Estimates for ideal, clean interfaces

ZrRu(110)/BaMg<sub>2</sub>Sb<sub>2</sub>(10-11) interface; ML-estimated r2SCAN+rVV10 (remark: this method failed a lab check: work of separation); work of separation (WoS) 1.61 J/m^2
Pm-3m LaZn(111) on Pm-3m PrB6(111); ML-estimated r2SCAN+rVV10; work of separation (WoS) 1.9 J/m^2
P4/mmm PdHg(101) on Fm-3m PtIn2(111); ML-estimated r2SCAN+rVV10; work of separation (WoS) 1.68 J/m^2
Cu(111)/MnTiO<sub>3</sub>(0001) interface; ML-estimated r2SCAN+rVV10 (remark: this method failed a lab check: work of separation); work of separation (WoS) 1.19 J/m^2
Ti<sub>5</sub>Al<sub>2</sub>C<sub>3</sub>(0001)/Mo(100) interface; ML-estimated r2SCAN+rVV10; work of separation (WoS) 4.25 J/m^2
Ti<sub>3</sub>AlN(110)/Cd(0001) interface; ML-estimated r2SCAN+rVV10; work of separation (WoS) 2.61 J/m^2
BaTe(100)/hexagonal CdS(11-20) interface; ML-estimated r2SCAN+rVV10; work of separation (WoS) 0.82 J/m^2
TaSi<sub>2</sub>(0001)/CaZrO<sub>3</sub>(010) interface; ML-estimated r2SCAN+rVV10 (remark: this method failed a lab check: work of separation); work of separation (WoS) 1.81 J/m^2
AgYTe<sub>2</sub>(001)/Cs<sub>2</sub>PbCl<sub>6</sub>(100) interface; ML-estimated r2SCAN+rVV10; work of separation (WoS) 0.41 J/m^2
A15 W(100)/ZnAl<sub>2</sub>Se<sub>4</sub>(100) interface; ML-estimated r2SCAN+rVV10 (remark: this method failed a lab check: work of separation); work of separation (WoS) 1.72 J/m^2
Ho<sub>2</sub>O<sub>2</sub>Se(0001)/BaTiSi<sub>3</sub>O<sub>9</sub>(0001) interface; ML-estimated r2SCAN+rVV10; work of separation (WoS) 1.39 J/m^2
I4/mmm Sr2TiO4(001) on P4mm BaTiO3(110); ML-estimated r2SCAN+rVV10; work of separation (WoS) 0.81 J/m^2
Ni<sub>3</sub>Sn<sub>4</sub>(100)/ZnAs<sub>2</sub>(100) interface; ML-estimated r2SCAN+rVV10 (remark: this method failed a lab check: work of separation); work of separation (WoS) 1.72 J/m^2
Pm-3n Nb3Sn(100) on F-43m AlP(110); ML-estimated r2SCAN+rVV10 (remark: this method failed a lab check: work of separation); work of separation (WoS) 2.2 J/m^2
SrRuO<sub>3</sub>(010)/CoPt(100) interface; ML-estimated r2SCAN+rVV10; work of separation (WoS) 3.6 J/m^2
BaMg<sub>2</sub>As<sub>2</sub>(10-11)/Xe(100) interface; ML-estimated r2SCAN+rVV10; work of separation (WoS) 0.16 J/m^2
Fm-3m K2O(110) on P63/mmc LiO(11-20); ML-estimated r2SCAN+rVV10; work of separation (WoS) 1.43 J/m^2
IrSi(010)/Sr<sub>2</sub>ZnN<sub>2</sub>(110) interface; ML-estimated r2SCAN+rVV10 (remark: this method failed a lab check: work of separation); work of separation (WoS) 2.16 J/m^2
MoSi<sub>2</sub>(110)/Hf<sub>5</sub>Te<sub>4</sub>(110) interface; ML-estimated r2SCAN+rVV10; work of separation (WoS) 1.73 J/m^2
P-31m Ta2N(0001) on Fm-3m Rb2O(111); ML-estimated r2SCAN+rVV10 (remark: this method failed a lab check: work of separation); work of separation (WoS) 0.48 J/m^2
Ir<sub>2</sub>Si(010)/MoP(10-11) interface; ML-estimated r2SCAN+rVV10; work of separation (WoS) 4.12 J/m^2
InSb(100)/CuPN<sub>2</sub>(101) interface; ML-estimated r2SCAN+rVV10; work of separation (WoS) 1.63 J/m^2
I4/mmm Gd2BiO2(001) on I41/amd YSi2(101); ML-estimated r2SCAN+rVV10; work of separation (WoS) 2.04 J/m^2
I-4 ZnIn2Te4(100) on Pbam PbZrO3(001); ML-estimated r2SCAN+rVV10; work of separation (WoS) 0.42 J/m^2